Predictions of a model fitted to DFT for materials that may not exist (not calculations)

compound; space group; system; method; heat of solution from its element [eV]
Zn; P63/mmc, hexagonal; dilute Al dopant; ML-r2SCAN; 0.12
Ti; P63/mmc, hexagonal; dilute Nb dopant; ML-r2SCAN; 0.39
Ga; I41/amd, tetragonal; dilute Mo dopant; ML-r2SCAN; 0.47
Au; -; dilute Al dopant; ML-r2SCAN; -0.82